Properties predicted by machine learning for real and hypothetical materials (not calculations):

amorphous Ge14S40Se46 by ML-r²SCAN+rVV10 (remark: a learned potential made the glass) -> Young's modulus of elasticity 11.2 GPa
Ag–In–Se glass (26 at.% Ag, 18 at.% In and 56 at.% Se) by ML-r²SCAN+rVV10 (remark: a learned potential made the glass) -> Young's modulus of elasticity 35.3 GPa
Hf0.61Sn0.22Ga0.09Al0.08Ox glass by ML-r²SCAN+rVV10 (remark: a learned potential made the glass) -> Young's modulus of elasticity 142 GPa
gallium aluminum oxide glass (Al/(Ga+Al) = 0.08) by ML-r²SCAN+rVV10 (remark: a learned potential made the glass) -> Young's modulus of elasticity 120 GPa
La-Sn-Zr-O-N glass (cation ratio La:Sn:Zr = 61:26:13, N/(N+O) = 0.5) by ML-r²SCAN+rVV10 (remark: a learned potential made the glass) -> Young's modulus of elasticity 82 GPa
GaZnOx glass (Ga:Zn = 79:21) by ML-r²SCAN+rVV10 (remark: a learned potential made the glass) -> Young's modulus of elasticity 107 GPa
amorphous Zr48W24Zn15Mo13 by ML-r2SCAN (remark: a learned potential made the glass; the modulus is about 15% above a fully relaxed glass's) -> Young's modulus of elasticity 97 GPa
SiLiNaOx glass (Si:Li:Na = 79:12:9) by ML-r²SCAN+rVV10 (remark: a learned potential made the glass) -> Young's modulus of elasticity 62 GPa
La0.5Zr0.41Ge0.09Ox glass by ML-r²SCAN+rVV10 (remark: a learned potential made the glass) -> Young's modulus of elasticity 98 GPa
HfTaOx glass (Hf:Ta = 85:15) by ML-r²SCAN+rVV10 (remark: a learned potential made the glass) -> Young's modulus of elasticity 144 GPa
B0.56Ti0.26Si0.18Ox glass by ML-r²SCAN+rVV10 (remark: a learned potential made the glass) -> Young's modulus of elasticity 46.8 GPa
Ge–As–Te–Se glass (6 at.% Ge, 18 at.% As, 56 at.% Te and 20 at.% Se) by ML-r²SCAN+rVV10 (remark: a learned potential made the glass) -> Young's modulus of elasticity 17.8 GPa
Si-La-O-N glass (cation ratio Si:La = 86:14, N/(N+O) = 0.2) by ML-r²SCAN+rVV10 (remark: a learned potential made the glass) -> Young's modulus of elasticity 92 GPa
Ga–Ge–Sb–Te glass (27 at.% Ga, 20 at.% Ge, 25 at.% Sb and 28 at.% Te) by ML-r²SCAN+rVV10 (remark: a learned potential made the glass) -> Young's modulus of elasticity 43.0 GPa
Co–Zr–Cr glass (86 at.% Co, 10 at.% Zr and 4 at.% Cr) by ML-r2SCAN (remark: a learned potential made the glass; the modulus is about 15% above a fully relaxed glass's) -> Young's modulus of elasticity 146 GPa
Ga–As glass (76 at.% Ga and 24 at.% As) by ML-r²SCAN+rVV10 (remark: a learned potential made the glass) -> Young's modulus of elasticity 69 GPa
Hf0.39Mg0.26La0.23Zr0.12Ox glass by ML-r²SCAN+rVV10 (remark: a learned potential made the glass) -> Young's modulus of elasticity 120 GPa
Zr0.66Hf0.27La0.07Ox glass by ML-r²SCAN+rVV10 (remark: a learned potential made the glass) -> Young's modulus of elasticity 136 GPa
Hf0.44La0.36Ta0.14W0.06Ox glass by ML-r²SCAN+rVV10 (remark: a learned potential made the glass) -> Young's modulus of elasticity 101 GPa
GaGeOx glass (Ga:Ge = 85:15) by ML-r²SCAN+rVV10 (remark: a learned potential made the glass) -> Young's modulus of elasticity 109 GPa
W–Pt–Ir glass (74 at.% W, 16 at.% Pt and 10 at.% Ir) by ML-r2SCAN (remark: a learned potential made the glass; the modulus is about 15% above a fully relaxed glass's) -> Young's modulus of elasticity 215 GPa
Al-Si-O-N glass (cation ratio Al:Si = 55:45, N/(N+O) = 0.33) by ML-r²SCAN+rVV10 (remark: a learned potential made the glass) -> Young's modulus of elasticity 161 GPa
amorphous Ga48B34Al18 oxide by ML-r²SCAN+rVV10 (remark: a learned potential made the glass) -> Young's modulus of elasticity 93 GPa
Zn0.47Hf0.28Ge0.25Ox glass by ML-r²SCAN+rVV10 (remark: a learned potential made the glass) -> Young's modulus of elasticity 101 GPa